Surrogate-model predictions

α-quartz silicon dioxide [P3221, #154], O_i–Sb_Si complex by ML-estimated HSE → association energy (isolated defects minus complex) for EF at the VBM -1 eV
wurtzite gallium(III) nitride [P63mc, #186], Nb_Ga–Fe_Ga complex by surrogate HSE → association energy (isolated defects minus complex) for (Fe_Ga–Nb_Ga)^2+ from Fe_Ga^0 + Nb_Ga^2+ 0.12 eV
wurtzite aluminum nitride [P63mc, #186], Fe_i–Sn_Al complex by ML-HSE → association energy (isolated defects minus complex) for (Sn_Al–Fe_i)^0 from Sn_Al^0 + Fe_i^0 0.71 eV
theta-aluminium oxide, Mo_Al–K_Al complex by surrogate HSE → association energy (isolated defects minus complex) for (K_Al–Mo_Al)^0 from K_Al^2- + Mo_Al^2+ 2.23 eV
diamond cubic silicon, Pd_Si–In_Si complex by ML-estimated HSE → association energy (isolated defects minus complex) for (In_Si–Pd_Si)^0 from In_Si^1- + Pd_Si^1+ 0.99 eV
h-boron nitride, La_B–Al_B complex by surrogate HSE → association energy (isolated defects minus complex) for (Al_B–La_B)^2+ from Al_B^0 + La_B^2+ 0.94 eV
baddeleyite-type hafnium dioxide, Li_i–W_Hf complex by ML-estimated HSE → association energy (isolated defects minus complex) for (W_Hf–Li_i)^2- from W_Hf^1- + Li_i^1- 1.1 eV
4H-SiC [P63mc], Ga on Si's site next to interstitial Li by ML-HSE → association energy (isolated defects minus complex) for (Ga_Si–Li_i)^0 from Ga_Si^1- + Li_i^1+ 0.78 eV